These notes report only estimates from a machine-learned model of what the named methods would give, not calculations or measurements. Some random noise has been added.

For the hafnium interstitial neighboring the sulfur interstitial in rutile germanium dioxide (P42/mnm), we find the ML-predicted HSE06 binding energy (positive if they attract) (between neutral defects) to be 1.4 eV.
Within ML-predicted HSE06, the pairing energy (neutral pair from neutral constituents, positive if bound) for the (Cᵢ + S_O) complex in tetragonal TiSrO₃ (I4/mcm) comes to 0.1 eV.
The table lists the ML-predicted HSE06 pair binding energy (> 0 is attractive) for neutral defects for Al on Zr's site next to Ni on Zr's site in monoclinic ZrO2 (P21/c) as about 0.5 eV.
Checked the ML-predicted HSE06 E_b (positive means attraction) for neutral defects for Ag on C's site next to S on C's site in C (Fd-3m) and got 2.8 eV.
Our ML-predicted HSE06 estimate of the association energy for neutral defects (isolated defects minus complex) for the Cu–Br complex (Cu_Si–Br_C) in 3C-silicon carbide (F-43m) is 4.4 eV.
For the binding energy of the complex (energy cost of separating the pair) for neutral defects for tantalum on the zinc site next to a chromium interstitial defect in ZnTe (No. 216), the ML-predicted HSE06 value is 2.2 eV.
Using ML-predicted HSE06, we find that the binding energy of the complex (neutral pair from neutral constituents, isolated defects minus complex) for the $\mathrm{Cr_{Ti}}$–$\mathrm{Zn_{i}}$ pair in anatase TiO$_2$ (I4$_1$/amd, No. 141) is about 3.0 eV.
With ML-predicted HSE06, the pair binding energy (energy cost of separating the pair) for neutral pair from neutral constituents for S_O-Pt_i in hafnon (HfSiO4) is 1.1 eV.
Q: What is the ML-predicted HSE06 neutral-pair binding energy (positive when the pair is more stable than its separate neutral parts) for the 1NN complex of the carbon-on-Se substitution with hydrogen on the Se sublattice in 1L-MoSe2? A: 0.88 eV.
